Approximate values from a learned model for known or invented materials

ML-r2SCAN+U run on TlCl2 (space group Pnnm), (110) surface, from the bulk band edges finished: IP = 7.2 eV
ML-r2SCAN run on AgPb2BiO4 (space group I-42m), (101) surface, from the bulk band edges finished: IP = 4.6 eV
ML-HSE06 run on CaLaFeCrO6 (112) (space group Pc, monoclinic), from the bulk band edges finished: IP = 6.5 eV
ML-r2SCAN+rVV10 run on BaPrAgSe3 (130) (space group Cmcm, orthorhombic), from the bulk band edges (remark: 4f levels left out) finished: IP = 4.4 eV
ML-HSE06 run on MoTeSe (001) (space group Cm, monoclinic), from the bulk band edges finished: IP = 5.2 eV
ML-HSE06 run on Hg3Ta2Se8 (0001) (space group R-3m, rhombohedral), from the bulk band edges finished: IP = 6.0 eV
ML-HSE06 run on Sr2GaSbSe5 (space group Cmc21), (221) surface, from the bulk band edges finished: IP = 5.2 eV
ML-HSE06 run on iron(III) hydrogen diphosphate (001) (space group P21/c, monoclinic), from the bulk band edges finished: IP = 10.3 eV
ML-r2SCAN+rVV10 run on Ba3Al2S6 (001) (space group C2/c, monoclinic), from the bulk band edges finished: IP = 5.4 eV
ML-r2SCAN run on RbKNaBP2 (40-1) (space group C2/m, monoclinic), from the bulk band edges finished: IP = 3.2 eV
ML-HSE06 run on CrScS3 (10-1) (space group P21/m, monoclinic), from the bulk band edges finished: IP = 6.3 eV
ML-r2SCAN run on Na3AgAs12H8O36 (011) (space group P21, monoclinic), from the bulk band edges finished: IP = 6.7 eV
ML-HSE06 run on LaTaO4 (space group Pnna), (010) surface, from the bulk band edges finished: IP = 6.3 eV
ML-r2SCAN run on BeGa4S7 (space group C2), (110) surface, from the bulk band edges finished: IP = 6.6 eV
ML-r2SCAN run on CaLaZn(PO4)F4 (11-1) (space group C2, monoclinic), from the bulk band edges finished: IP = 7.0 eV
ML-r2SCAN+rVV10 run on PdHfF6 (11-20) (space group R-3, rhombohedral), from the bulk band edges finished: IP = 8.6 eV
ML-r2SCAN+U run on NaCaFeO2F2 (102) (space group P4/nmm, tetragonal), from the bulk band edges finished: IP = 4.6 eV
ML-HSE06 run on potassium silicofluoride (0001) (space group P-3m1, trigonal), from the bulk band edges finished: IP = 9.0 eV
ML-HSE06 run on TbScS3 (012) (space group Pnma, orthorhombic), from the bulk band edges (remark: 4f levels left out) finished: IP = 6.4 eV
ML-r2SCAN run on SrCaSc2O5 (space group P4/mmm), (102) surface, from the bulk band edges finished: IP = 4.5 eV
ML-r2SCAN run on BaNiS2 (010) (space group Cmcm, orthorhombic), from the bulk band edges finished: IP = 3.1 eV
ML-r2SCAN+U run on K2Hf3Ni6Se13O3 (001) (space group C2, monoclinic), from the bulk band edges finished: IP = 4.2 eV
ML-HSE06 run on BaLaCuGe2Te4S (space group C2/m), (310) surface, from the bulk band edges finished: IP = 4.8 eV
ML-r2SCAN run on C15H13NO2 (100) (space group P-1, triclinic), from the bulk band edges finished: IP = 5.3 eV